Estimated by a model fitted to DFT

film of cubic LaPt2(110) on rhombohedral strontium cyanamide (01-12) | estimated r²SCAN+rVV10 (remark: this method failed a lab check: work of separation) | ideal work of separation 1.1 J/m^2
film of cubic iron(II,III) oxide (111) on cubic thallium hexachloroplatinate (111) | estimated r²SCAN+rVV10 (remark: this method failed a lab check: work of separation) | ideal work of separation 1.24 J/m^2
P63/mmc Ho(0001) on Pnma TcP3(100) | estimated r²SCAN+rVV10 (remark: this method failed a lab check: work of separation) | ideal work of separation 3.65 J/m^2
film of trigonal discandium carbide (0001) on tetragonal barium orthostannate (001) | estimated r²SCAN+rVV10 (remark: this method failed a lab check: work of separation) | ideal work of separation 1.32 J/m^2
P4/mmm FePt(101) on P63/mmc Nb2GaC(0001) | estimated r²SCAN+rVV10 | ideal work of separation 4.99 J/m^2
Pnma PdGe(011) on P6/mmm SrPd5(10-10) | estimated r²SCAN+rVV10 | ideal work of separation 3.38 J/m^2
Pnma MoGe2(001) on P-3m1 CaMg2Bi2(0001) | estimated r²SCAN+rVV10 (remark: this method failed a lab check: work of separation) | ideal work of separation 1.54 J/m^2
film of cubic Ti3AlN(100) on hexagonal thallium(0001) | estimated r²SCAN+rVV10 | ideal work of separation 1.62 J/m^2
film of cubic dititanium carbide (100) on cubic germanium(100) | estimated r²SCAN+rVV10 (remark: this method failed a lab check: work of separation) | ideal work of separation 2.67 J/m^2
film of cubic SnF3(100) on orthorhombic zinc orthostannate (001) [spinel (100)] | estimated r²SCAN+rVV10 | ideal work of separation 0.99 J/m^2
film of cubic CoGa(110) on cubic lanthanum tristannide (100) | estimated r²SCAN+rVV10 | ideal work of separation 2.05 J/m^2
film of hexagonal chromium aluminum carbide (0001) on trigonal neodymium oxyselenide (0001) | estimated r²SCAN+rVV10 (remark: this method failed a lab check: work of separation) | ideal work of separation 2.07 J/m^2
I4/mmm TiAl3(112) on P63/mmc WB2(0001) | estimated r²SCAN+rVV10 | ideal work of separation 4.52 J/m^2
film of orthorhombic osmium diantimonide (101) on trigonal lithium hexafluorozirconate (10-10) | estimated r²SCAN+rVV10 | ideal work of separation 0.38 J/m^2
film of cubic mercuric fluoride (110) on cubic potassium oxide (111) | estimated r²SCAN+rVV10 | ideal work of separation 1.08 J/m^2
film of hexagonal palladium monotelluride (10-10) on orthorhombic SrSn(010) | estimated r²SCAN+rVV10 | ideal work of separation 1.07 J/m^2
film of orthorhombic LaAsTe(001) on orthorhombic BiCuS2(001) | estimated r²SCAN+rVV10 | ideal work of separation 0.68 J/m^2
film of tetragonal molybdenum dioxide (101) on monoclinic Pd7Se2(100) | estimated r²SCAN+rVV10 | ideal work of separation 1.71 J/m^2
film of orthorhombic Y3Ge5(011) on tetragonal BST50(110) [perovskite (100)] | estimated r²SCAN+rVV10 (remark: this method failed a lab check: work of separation) | ideal work of separation 2.02 J/m^2
P63/mmc Hf(10-11) on Im-3m Cs(110) | estimated r²SCAN+rVV10 | ideal work of separation 0.75 J/m^2
I4/mmm MoSi2(001) on F-43m ZnTe(100) | estimated r²SCAN+rVV10 (remark: this method failed a lab check: work of separation) | ideal work of separation 1.15 J/m^2
film of tetragonal potassium tetrachloroplatinate (111) on rhombohedral RbHoSe2(10-11) | estimated r²SCAN+rVV10 | ideal work of separation 0.57 J/m^2
I-42m Cu2ZnSiTe4(001) on I4/mmm SnF4(001) | estimated r²SCAN+rVV10 | ideal work of separation 0.45 J/m^2
film of tetragonal Zr3Te(110) on cubic NiMnSb(110) | estimated r²SCAN+rVV10 | ideal work of separation 3.31 J/m^2
P63/mmc GaSe(0001) on I4/mmm RbAgO(110) | estimated r²SCAN+rVV10 | ideal work of separation 0.29 J/m^2
I41/amd ZrSiO4(110) on P4/nmm BaHBr(001) | estimated r²SCAN+rVV10 | ideal work of separation 0.44 J/m^2
film of cubic trinickel silicide (100) on cubic holmium monotelluride (100) | estimated r²SCAN+rVV10 | ideal work of separation 2.54 J/m^2
film of tetragonal cadmium tin phosphide (100) on orthorhombic PtGeSe(010) | estimated r²SCAN+rVV10 | ideal work of separation 0.98 J/m^2
film of tetragonal indium(101) on orthorhombic AgCu2PS4(110) | estimated r²SCAN+rVV10 (remark: this method failed a lab check: work of separation) | ideal work of separation 0.51 J/m^2
film of cubic FeCo(110) on cubic cadmium selenide (100) | estimated r²SCAN+rVV10 (remark: this method failed a lab check: work of separation) | ideal work of separation 1.86 J/m^2
P63/mmc Ru(10-10) on P63/mmc AuSn(10-10) | estimated r²SCAN+rVV10 | ideal work of separation 3.16 J/m^2
film of hexagonal chromium antimonide (10-10) on rhombohedral RbSmSe2(10-11) | estimated r²SCAN+rVV10 (remark: this method failed a lab check: work of separation) | ideal work of separation 0.47 J/m^2